Within ML-DFT-r2SCAN, Ga7C3N3 [P63/mmc] is found to have an orientation-averaged linear expansion coefficient α(300 K) of 6.1 ppm/°C.
Ti vacancy diffusion in Ti₂SbTe [P4/mmm] (path: the easiest) was studied in ML-r2SCAN+rVV10 on a learned potential's paths, where its migration energy equals 1.54 eV.
Ba₅Ag₂In [I4/mcm] was studied in ML-DFT-r2SCAN, where its ħω_p equals 1.64 eV.
Within ML-DFT-r2SCAN, Th₄SnGe₄MoN₁₄(11̄2) [P1] is found to have a γ_surf of 1.41 J/m².
the Si₁₋ₓGeₓ (x = 0.75)/GaAs₁₋ₓSbₓ (x = 0.5) heterojunction, (001) orientation, at the in-plane lattice constant of Si was studied in ML-HSE06+SOC (remark: this method failed a lab check), where its hole barrier from the first layer into the second layer equals -0.28 eV.
Within ML-HSE06+SOC, the AlAs₁₋ₓSbₓ (x = 0.3125)/CdSe heterojunction, (001) orientation, at the in-plane lattice constant of GaP (remark: this method failed a lab check) is found to have a hole barrier from the first layer into the second layer of 0.84 eV.
Within ML-DFT-r2SCAN, YScGe₂O₇ [C2] is found to have an orientation-averaged linear expansion coefficient α(300 K) of 2.6 ppm/°C.
K₃BaMg₂GaAs₄ [C222] was studied in ML-r2SCAN+rVV10, where its CBM effective mass equals 0.32 m_0.
The (11-20) surface of AlFe(BO3)2 [R-3] (from the bulk band edges) was studied in ML-DFT-HSE06, where its VBM depth below vacuum equals 9.29 eV.
Within ML-r2SCAN+U, Sr₂AlMoO₆(001) [P2₁/c] (from the bulk band edges) is found to have a VBM depth below vacuum of 2.88 eV.
Within ML-DFT-HSE06, the Li_Cd defect in ordered CdTe₀.₂S₀.₈ [I4̄m2] (remark: further charges may be stable) is found to have a trap level Et − Ev (+/0) of 0.01 eV.
Within ML-r2SCAN+rVV10, the CaS (100)/TeO₃ (0001) interface (remark: this method failed a lab check) is found to have a work of interfacial separation of 2.01 J/m².
Within ML-DFT-r2SCAN, AuIrAs₂ [Cmc2₁] is found to have a predicted bandgap of 0.00 eV.
Fm-3m NaBr(110) on P42/mnm TiO2(100) was studied in ML-r2SCAN+rVV10 with HSE06 band edges, where its hole barrier from the film into the substrate equals 0.68 eV.
Within ML-DFT-r2SCAN, GaIrTe₄ [P2₁/c] is found to have a predicted bandgap of 0.21 eV.
Within ML-r2SCAN+rVV10, FrTl₅I₆ [C2/m] is found to have a mh* of 0.73 m_0.
Within an ML model of the study of a defect (r2SCAN, against HSE06's band edges), the Liᵢ defect in Er(OH)Se [P2₁/c] (remark: further charges may be stable) is found to have a ΔEf of the defect at midgap under optimal growth conditions for its formation of 1.57 eV.
Within ML-r2SCAN with HSE06 band edges, the Rh_V defect in sulvanite-type copper vanadium selenide (in the growth environment that most promotes this defect) (remark: further charges may be stable) is found to have a formation energy with the Fermi level at midgap of 1.26 eV.
the CdₓZn₁₋ₓO (x = 0.125)/AlₓGa₁₋ₓN (x = 0.4375) heterojunction, (0001) orientation, at the in-plane lattice constant of GaN was studied in ML-HSE06+SOC (remark: this method failed a lab check), where its electron barrier from the first layer into the second layer equals 1.20 eV.
Ni₃Al₉Si [P6₃/mmc] was studied in ML-DFT-r2SCAN, where its ħω_p equals 4.57 eV.
Within ML-DFT-r2SCAN, Pt₁₆Cr₁₆S₁₅ [R3] is found to have a rigidity modulus of 46.5 GPa.
Within ML-r2SCAN and r2SCAN+rVV10, aluminum telluride (Al₂Te₃) [I4̄2m] is found to have an εs of 9.2.
the CaSnO₃/LaScO₃ heterojunction, (001) orientation, at the in-plane lattice constant of CaTiO₃ was studied in an ML model of a dielectric-dependent hybrid+SOC (remark: this method failed a lab check), where its hole barrier from the first layer into the second layer equals -1.00 eV.
Ba₂Pd₃P₃ [Immm] was studied in ML-DFT-r2SCAN, where its ħω_p equals 2.92 eV.
ML MoTe₂ covered by a-La₀.₉Tm₀.₁O₁.₅ was studied in ML-r2SCAN with hybrid band edges (remark: a learned potential made the glass; this method failed a lab check; 4f levels left out), where its conduction band discontinuity (insulator minus the semiconductor) equals 3.18 eV.
Within ML-r2SCAN+rVV10 with HSE06 band edges, the rhombohedral LaAlO₃ (101̄4)/YNiSb (110) interface, fit 3 is found to have a hole barrier from the film into the substrate of -4.05 eV.
Within ML-r2SCAN+U+rVV10, KNiScCl₆ [P312] is found to have a mh* of 6.9 m_0.
Na₆Fe₃Co₄Sb₂O₁₆ [Pna2₁] was studied in ML-r2SCAN+U, where its K0 equals 98 GPa.
Pm-3m LaB6(111) on P63/mmc MnTe(10-12) was studied in ML-r2SCAN+rVV10 with HSE06 band edges (remark: this method failed a lab check), where its ΦBn equals 0.73 eV.
Sr₂BaSO₆ [C2/m] was studied in ML-G0W0 with spin-orbit coupling, where its predicted bandgap equals 6.66 eV.
Within ML-r2SCAN+rVV10 with HSE06 band edges, a film of Nb (110) on BAs (110) (zinc blende structure) is found to have a ΦBn of 1.38 eV.
Within ML-r2SCAN+rVV10 with HSE06 band edges, NbPd₃ (001) on an InGaO₃ (0001) substrate (remark: this method failed a lab check) is found to have a ΦBn of -0.22 eV.